Surrogate-model predictions for possibly hypothetical materials (not first-principles results)

1. cesium barium niobium oxide Cs2BaNb2O7 [I4/mmm, No. 139]: ML-r2SCAN meta-GGA ΔE_f -2.9 eV atom⁻¹
2. BaCa4Ge2As2Se7 [P1, No. 1]: ML-r2SCAN meta-GGA ΔE_f -1.5 eV atom⁻¹
3. CaZrSnO5 [P-1]: ML-PBE0 ΔE_f -2.8 eV atom⁻¹
4. YMg3Au4 intermetallic [P4/mmm, No. 123]: ML-r2SCAN meta-GGA ΔE_f -0.7 eV atom⁻¹
5. Mg5Fe2Pd intermetallic [I4/mmm, No. 139]: ML-r2SCAN meta-GGA ΔE_f 0.0 eV atom⁻¹
6. MnTe2As2 [R3m, No. 160]: ML-r2SCAN+rVV10 ΔE_f -0.2 eV atom⁻¹
7. GeRhAgGa2 [P4/nmm, No. 129]: ML-r2SCAN meta-GGA ΔE_f -0.2 eV atom⁻¹
8. MoPd9Cu2 intermetallic [P4/mmm, No. 123]: ML-r2SCAN meta-GGA ΔE_f -0.1 eV atom⁻¹